Values estimated by a neural network for real and hypothetical materials:

With ML-r2SCAN, we obtain for ScCr2Ir4 [I4/mmm] a cV(298 K) of 0.18 J/(g K).
Calculations on monoclinic Au3K3Si2 [Pm] with ML-r2SCAN+rVV10 yield a cV(298 K) of 0.25 J/(g K).
Calculations on trigonal Ba2O2STeZn2 [P3m1] with ML-r2SCAN yield a cV(298 K) of 0.31 J/(g K).
With ML-r2SCAN, we obtain for orthorhombic AlN4TaZn2 [Pmn2_1] a cV(298 K) of 0.36 J/(g K).
Calculations on triclinic As2CoO8Sr2 [P-1] with ML-r2SCAN+U yield a cV(298 K) of 0.48 J/(g K).
Calculations on monoclinic Mn3O8Si [C2/m] with ML-r2SCAN yield a cV(298 K) of 0.61 J/(g K).
With ML-r2SCAN, we obtain for trigonal Al2S14SnY6 [P3] a cV(298 K) of 0.45 J/(g K).
Calculations on SrNa(SeO3)2 [C2/c] with ML-r2SCAN yield a cV(298 K) of 0.55 J/(g K).
With ML-r2SCAN+rVV10, we obtain for orthorhombic BrHO3 [Cccm] a cV(298 K) of 0.61 J/(g K).
Calculations on tetragonal Ba2CoCu2MnO6 [P4/mmm] with ML-r2SCAN yield a cV(298 K) of 0.42 J/(g K).
With ML-r2SCAN+rVV10, we obtain for triclinic Ge8Sb4Se7Te7 [P-1] a cV(298 K) of 0.25 J/(g K).
Calculations on monoclinic Bi3In5S9Se3 [C2/m] with ML-r2SCAN yield a cV(298 K) of 0.27 J/(g K).
With ML-r2SCAN, we obtain for orthorhombic GaP3Si [Pnma] a cV(298 K) of 0.55 J/(g K).
Calculations on hexagonal Ga3PdZr2 [P6_3/mmc] with ML-r2SCAN yield a cV(298 K) of 0.28 J/(g K).
Calculations on monoclinic Ba5Co4MnO14 [P2_1] with ML-r2SCAN+U yield a cV(298 K) of 0.40 J/(g K).
With ML-r2SCAN+U, we obtain for orthorhombic GaMn2O4 [Imma] a cV(298 K) of 0.55 J/(g K).
With ML-r2SCAN+U, we obtain for monoclinic Cu2GeNiO4 [P2/m] a cV(298 K) of 0.47 J/(g K).
Calculations on triclinic ordered InSe0.5S2.5 [P1] with ML-r2SCAN+rVV10 yield a cV(298 K) of 0.39 J/(g K).
Calculations on tetragonal InSi2Y2 [P4/mbm] with ML-r2SCAN yield a cV(298 K) of 0.33 J/(g K).
Calculations on monoclinic MgSe2 [C2/m] with ML-r2SCAN+rVV10 yield a cV(298 K) of 0.39 J/(g K).
Calculations on rhombohedral GaMoTa2 [R-3m] with ML-r2SCAN yield a cV(298 K) of 0.18 J/(g K).
With ML-r2SCAN+U, we obtain for triclinic CaNiO7Ta2 [P-1] a cV(298 K) of 0.36 J/(g K).
Calculations on PtSe2Br6 [P-1] with ML-r2SCAN+rVV10 yield a cV(298 K) of 0.26 J/(g K).
Calculations on monoclinic As2K3Na4O11ReY [P2_1/c] with ML-r2SCAN yield a cV(298 K) of 0.55 J/(g K).
With ML-r2SCAN, we obtain for Ca2V2O7 [P-1] a cV(298 K) of 0.70 J/(g K).
With ML-r2SCAN, we obtain for orthorhombic Ba3O4Pb [Pmn2_1] a cV(298 K) of 0.27 J/(g K).
Calculations on hexagonal AlC3Hf4 [P-6m2] with ML-r2SCAN yield a cV(298 K) of 0.20 J/(g K).
With ML-r2SCAN, we obtain for monoclinic Ba4Cr3N9Sr2 [C2] a cV(298 K) of 0.36 J/(g K).
With ML-r2SCAN+rVV10, we obtain for cubic Ac3Bi3Ca10Sn4 [Fm-3m] a cV(298 K) of 0.22 J/(g K).
With ML-r2SCAN, we obtain for monoclinic Al4Na2PoRe2Si2 [P2_1/c] a cV(298 K) of 0.31 J/(g K).
Calculations on orthorhombic BrHMgO [Pnma] with ML-r2SCAN yield a cV(298 K) of 0.60 J/(g K).
Calculations on monoclinic C2MgN2S2 [C2/c] with ML-r2SCAN yield a cV(298 K) of 0.90 J/(g K).